At the ML-r2SCAN+rVV10 level, amorphous H55Al28P17 oxide (remark: a learned potential made the glass) shows a Young's modulus of 63 GPa. At the ML-r2SCAN+rVV10 level, Bi$_{4}$Co$_{7}$FSb$_{4}$Ti$_{8}$ (I4mm) shows a bulk modulus of 110 GPa. According to ML-r2SCANh, Au$_{17}$O$_{42}$Sb$_{6}$Sc (P$\bar{4}$) has an estimated band gap of 2.4 eV. According to ML-DFT (r2SCAN), crystalline MoNbN$_{2}$ in contact with amorphous Al$_{2}$O$_{3}$ (remark: a learned potential made the glass) has a unrelaxed work of separation of 1.6 J/m². At the ML-DFT (r2SCAN) level, AgMoO$_{8}$TeV (P312) shows an energy of formation of -1.7 eV/atom. According to ML-r2SCAN+rVV10, Mg-terminated MgB$_{2}$(0001) covered by Sn(100) (remark: this method failed a lab check) has a work of separation of 1.7 J/m². According to ML-r2SCAN with HSE06 band edges, silicon-site gallium in AgCuMgSe$_{4}$Si (I$\bar{4}$) (remark: further charges may be stable) has a transition level above valence band (+1/0) of 0.1 eV. According to ML-r2SCAN+rVV10, amorphous silicon yttrium titanium oxynitride (Si$_{0.56}$Y$_{0.33}$Ti$_{0.11}$O$_{1.335}$N$_{0.334}$) (remark: a learned potential made the glass) has a Young's modulus of 109 GPa.